Estimates, from a fitted model

Columns: ML-estimated fundamental gap [electron volts]; ML-estimated Young's modulus [gigapascals]; ML-estimated Debye θ [K]; ML-estimated volume modulus [GPa]
CsBaPO4: 6.9, 53, 266, 46.6
Sr0.8Zn0.2I2: 4.6, 21.8, 132, 18.5
Pr4.75Tb0.25O9: 3.6, 156, 383, 154
CuGa<sub>3</sub>P<sub>2</sub>S<sub>2</sub>: 2.0, 109, 373, 86
Sr<sub>3</sub>Fe<sub>2</sub>I<sub>2</sub>O<sub>5</sub>: 1.8, 86, 291, 66
TmGa3(BO3)4: 6.1, 201, 595, 177
Ga<sub>0.9</sub>In<sub>0.1</sub>P: 2.2, 127, 420, 84
Rb<sub>2</sub>ZnSb<sub>4</sub>Se<sub>8</sub>: 1.5, 29.4, 159, 21.5
Ba<sub>3</sub>Ag<sub>2</sub>Ge<sub>2</sub>S<sub>8</sub>: 2.7, 54, 238, 43.7
Sr<sub>2</sub>YTe<sub>5</sub>In: 1.4, 43.6, 181, 33.0
Dy<sub>4</sub>Te<sub>3</sub>Se<sub>4</sub>: 1.0, 62, 195, 51
H<sub>2</sub>PtO<sub>3</sub>: 2.4, 131, 391, 109
B<sub>1.8</sub>O<sub>4.2</sub>P: 6.9, 61, 433, 32.7
Sr<sub>0.2</sub>Ba<sub>1.8</sub>CoAg<sub>2</sub>Se<sub>2</sub>O<sub>2</sub>: 1.5, 79, 208, 61
Mg<sub>2</sub>SnSe<sub>4</sub>: 1.8, 58, 243, 42.9
Bi<sub>0.76</sub>Sb<sub>1.24</sub>Se<sub>2.73</sub>S<sub>0.27</sub> [Pnma, #62]: 1.0, 37.3, 171, 33.2
Li<sub>2</sub>Sn<sub>2</sub>GeTe<sub>4</sub>Se<sub>2</sub>: 0.73, 29.8, 168, 24.9
Al<sub>2</sub>HgSe<sub>3.9</sub>S<sub>0.1</sub>: 2.5, 53, 217, 42.3
CsAg<sub>2</sub>In<sub>0.94</sub>Ga<sub>0.06</sub>Se<sub>3</sub> [P-1, #2]: 1.8, 27.8, 144, 22.2
MnGe<sub>1.94</sub>Si<sub>0.06</sub>O<sub>6</sub> [P4<sub>2</sub>/mnm, #136]: 2.4, 327, 716, 232
Y<sub>2.2</sub>Cr<sub>0.8</sub>Se<sub>4</sub>: 1.0, 78, 247, 64
Nd2Ir0.1Hf0.9S5: 1.4, 107, 295, 87
LiYCs<sub>2</sub>H<sub>6</sub>: 4.0, 34.9, 249, 18.4
Ag<sub>5</sub>BiS<sub>4</sub>: 1.1, 34.8, 156, 45.9